All values below are estimates from a machine-learned model of what the named method would give, not calculations or measurements. Some random noise has been added.

The short answer is that the ML-estimated r2SCAN work of separation (relaxed, with the impurity staying on whichever surface gives the lower energy) for the Os(0001)/caesium chloride-type RuSi(110) stack with B at a dose of 4.8e14 cm^-2 between the layers (remark: not checked against measurements) is about 3.6 J/m2.
Using ML-estimated r2SCAN, we find that the interfacial work of separation (both surfaces relaxed, impurity retained by the one that binds it more strongly) for Pd(111) deposited over 1/4 ML of B on Si3N4(10-10) (β-silicon nitride structure) (remark: not checked against measurements) is 2.97 J/m2.
We report the ML-estimated r2SCAN+rVV10 relaxed adhesion energy (work per area to split the interface, minimized over which surface keeps the impurity) for Au(111)/X2 oxyorthosilicate-type Y2SiO5(-111) with 5.3e14 S atoms per square centimetre between film and substrate (remark: this method failed a lab check: a work of adhesion's change between two substrates) as 0.7 J/m².
In the ML-estimated r2SCAN description of Cu(001) in contact with wurtzite-type ZnO(10-10) across an interface containing N at an areal density of 8.0 nm^-2 (remark: not checked against measurements), the relaxed separation work is about 0.1 J/m2.
In this work, the relaxed work of separation for the Tl(0001)-on-Ti-ended 211 MAX-type Ti2AlC(0001) interface carrying 6.9 atoms of N per square nanometre (remark: not checked against measurements) at the ML-estimated r2SCAN level is 0.9 J/m².
According to ML-estimated r2SCAN, the relaxed adhesion energy (work per area to split the interface, minimized over which surface keeps the impurity) for a layer of Cu(111) on a substrate of baddeleyite-type HfO2(111) with a sheet density of 1.0e15 H atoms per cm² sandwiched between them (remark: not checked against measurements) equals 0.3 J/m2.
The relaxed work of separation for the Ta(110)/HfO2(001) (baddeleyite structure) interface after the addition of an amount of O equivalent to 0.18 ML (remark: not checked against measurements), according to ML-estimated r2SCAN, is 1.6 J/m².
Modelling Ir(111)/Si3N4(0001) (α-silicon nitride structure) with an amount of C equivalent to 0.56 ML between film and substrate (remark: this method failed its lab check) with ML-estimated r2SCAN+rVV10, one finds that the film-substrate work of separation (including relaxation, with the impurity remaining on the surface where it is more stable) is about 1.95 J/m².
Density functional theory with ML-estimated r2SCAN+rVV10 puts the relaxed work of separation (impurity left on the energetically preferred surface) for Co(0001) in contact with α-cristobalite-type SiO2(101) across an interface containing 8.6e14 atoms/cm² of C (remark: this method failed a lab check: a work of adhesion's change between two substrates) at 0.2 J/m2.
The predicted work of separation (relaxed separated slabs minus the joined interface, per unit area, with the impurity on its preferred side) for La(111) deposited over 9.1e14 atoms/cm² of F on W-ended WC(0001) (tungsten carbide structure) (remark: this method has passed no lab check, and failed one on pairs that react), using ML-estimated r2SCAN+rVV10, is about 1.9 J/m².
For an interface holding 12.8 atoms/nm² of Cl between Bi(0001) and Al-ended Nb2AlC(0001) (211 MAX structure) (remark: not checked against measurements), the relaxed film-substrate work of separation at the ML-estimated r2SCAN level of theory is 0.3 J/m2.
The impurity-modified work of separation that ML-estimated r2SCAN assigns to the Pd(111)/Pt-ended delafossite-type PtCoO2(0001) boundary decorated with a sheet density of 6.3e14 H atoms per cm² (remark: not checked against measurements) is about 3.01 J/m².
This section concerns the NiAl(110)/WB(112) (α-MoB structure) boundary decorated with 1/2 ML of O (remark: not checked against measurements), whose film-substrate work of separation (including relaxation, with the impurity remaining on the surface where it is more stable) in ML-estimated r2SCAN is 0.66 J/m².
ML-estimated r2SCAN+rVV10 predicts the separation energy per unit area (after relaxation, impurity kept on the side that minimizes the energy) for Cu(111) in contact with rock salt-type ZrC(001) across an interface containing 6.0 atoms of S per square nanometre (remark: this method has passed no lab check, and failed one on pairs that react) to be 0.8 J/m2.
For the interfacial work of separation (both surfaces relaxed, impurity retained by the one that binds it more strongly) for the Sn(100)/TaN(001) (rock salt structure) boundary decorated with 9.4e14 C atoms per square centimetre (remark: this method has passed no lab check, and failed one on pairs that react), the ML-estimated r2SCAN+rVV10 value is about 1.10 J/m².
The table lists the ML-estimated r2SCAN relaxed work of separation (cost per unit area of detaching the film, with the impurity on the more favourable face) for the Cu(001)/MnP-type NiSi(011) boundary decorated with an amount of N equivalent to 1/2 ML (remark: not checked against measurements) as 1.7 J/m2.
[ML-estimated r2SCAN+rVV10] The relaxed separation energy per unit area for the Cu(111)/MoO2(100) (tugarinovite structure) junction incorporating C at a dose of 1.3e15 cm^-2 (remark: this method has passed no lab check, and failed one on pairs that react) is 0.80 J/m².
